Approximate values from a learned model (not simulated directly).

Mg2Al2Se5 in P-3m1 by ML-hybrid DFT (HSE06) => electronic permittivity 5.36
monoclinic Ba<sub>2</sub>HP<sub>3</sub>Sr<sub>3</sub> in P2<sub>1</sub>/c, no. 14 by ML-DFT (r2SCAN) => electronic permittivity by r2SCAN 6.86
monoclinic Ge<sub>2</sub>MnO<sub>6</sub> in C2/c, no. 15 by ML-DFT (r2SCAN) => electronic permittivity 4.22
triclinic Nd<sub>2</sub>NiO<sub>14</sub>Se<sub>2</sub>Te<sub>2</sub> in P-1, no. 2 by ML-hybrid DFT (HSE06) => electronic permittivity 3.33
orthorhombic AgBSSe in I2<sub>1</sub>2<sub>1</sub>2<sub>1</sub>, no. 24 by ML-DFT (r2SCAN) => electronic permittivity 7.59
hexagonal Ba<sub>2</sub>NbO<sub>6</sub>Sc in P6<sub>3</sub>/mmc, no. 194 by ML-hybrid DFT (HSE06) => electronic permittivity 4.34
monoclinic Ag<sub>2</sub>O<sub>7</sub>Ti<sub>3</sub> in P2<sub>1</sub>/m, no. 11 by ML-hybrid DFT (HSE06) => electronic permittivity 5.00
hexagonal Nd<sub>4</sub>O<sub>50</sub>Te<sub>11</sub>W<sub>5</sub> in P6<sub>3</sub>mc, no. 186 by ML-HSE06, on the structure from r2SCAN => electronic permittivity in HSE06 3.75
hexagonal InNb<sub>3</sub>O<sub>6</sub> in P6<sub>3</sub>22, no. 182 by ML-r2SCANh => electronic permittivity 7.90
rhombohedral AgDySe<sub>2</sub> in R-3m, no. 166 by ML-hybrid DFT (HSE06) => electronic permittivity 7.33
rhombohedral F<sub>3</sub>RbSn in R-3, no. 148 by ML-DFT (r2SCAN) => electronic permittivity by r2SCAN 2.52
monoclinic Ga<sub>2</sub>Ir<sub>3</sub>Se<sub>4</sub> in P2<sub>1</sub>/c, no. 14 by ML-HSEsol => electronic permittivity 15.1
trigonal Al<sub>5</sub>La<sub>2</sub>O<sub>25</sub>Si<sub>5</sub>Y<sub>3</sub> in P3m1, no. 156 by ML-r2SCAN and r2SCAN+rVV10 => electronic permittivity 3.39
rhombohedral F<sub>5</sub>SnV in R32, no. 155 by ML-HSE06, on the structure from r2SCAN+U => electronic permittivity 2.74
CrGeTaN4 in P4122 by ML-DFT (r2SCAN) => electronic permittivity 10.3
tetragonal In<sub>2</sub>S<sub>2</sub>Te in I4<sub>1</sub>md, no. 109 by ML-DFT (r2SCAN) => electronic permittivity 5.47
tetragonal AlLiO<sub>4</sub>Si in I-4, no. 82 by ML-DFT (r2SCAN) => electronic permittivity 2.44
tetragonal Na<sub>3</sub>NbO<sub>9</sub>V<sub>2</sub> in I4<sub>1</sub>md, no. 109 by ML-DFT (r2SCAN) => electronic permittivity by r2SCAN 3.96
monoclinic MoNaO<sub>6</sub>Pr<sub>2</sub> in P2<sub>1</sub>/c, no. 14 by ML-hybrid DFT (HSE06) => electronic permittivity 4.30
monoclinic AlHO<sub>5</sub>Se in C2/c, no. 15 by ML-DFT (r2SCAN) => electronic permittivity 2.93
BiMgS2Br in C2/m by ML-DFT (r2SCAN) => electronic permittivity 6.33
monoclinic CrF<sub>5</sub>Mg in C2/c, no. 15 by ML-r2SCAN+U and HSE06 => electronic permittivity 2.17
rhombohedral As<sub>3</sub>H<sub>4</sub>MnNS<sub>6</sub> in R3, no. 146 by ML-r2SCAN and PBEsol+U => electronic permittivity 6.51
monoclinic LiH<sub>5</sub>C<sub>3</sub>O<sub>4</sub> in P2<sub>1</sub>/c, no. 14 by ML-HSE06, on the structure from r2SCAN => electronic permittivity in HSE06 2.29